Si-Al-H glass (30 at.% Al and 25 at.% H, balance Si, density 2.269 g/cm³); ML-r2SCAN+rVV10 (remark: a learned potential made the glass); E-modulus: 99 GPa
As-Se-Ge-Te glass (36 at.% Se, 14 at.% Ge and 8 at.% Te, balance As); ML-r2SCAN+D3 (remark: a learned potential made the glass); energy of formation: 0.0 eV per atom